Estimates, from a fitted model

For each compound: ML-estimated polycrystalline shear modulus [GPa]; ML-estimated compression modulus [GPa]; ML-estimated thermal conductivity [W/(m K)]; ML-estimated highest phonon frequency [cm⁻¹]; ML-estimated enthalpy of formation ΔH_f [eV/atom]
Mn2Si3Ge4C | 66, 100, 9.1, 580, -0.04
Ta0.8Zr0.2FeGe | 94, 190, 3.76, 320, -0.43
Dy0.7Y0.3MnO3 | 78, 170, 2.32, 680, -3.0
Tm2BaGa2O7 | 71, 140, 2.62, 760, -3.2
Cr0.12V2.88Si | 81, 180, 14.1, 380, -0.44
Hf0.13Mo1.87P | 114, 250, 9.9, 440, -0.53
Ni2Ge0.15Si0.85O4 | 89, 200, 6.3, 900, -2.0
NaCrCl4 | 9.7, 18, 1.54, 370, -1.6
Ta0.8Zr0.2C0.99 | 215, 310, 40.5, 660, -0.8
Rb3NaSr3CuF12 | 22.1, 46, 1.22, 490, -3.4
AlBAu | 64, 160, 51, 580, -0.15
Ba0.92Zr4Sb10.88Sn1.12 | 41.3, 71, 4.74, 210, -0.66
PbZr | 38.7, 100, 12.7, 170, -0.45
Ti6AlAsGe4 | 82, 130, 4.87, 390, -0.76
Fe2Ag7Pt2 | 41.3, 130, 31.0, 200, 0.02
Hf3InCN | 110, 190, 17.0, 620, -1.2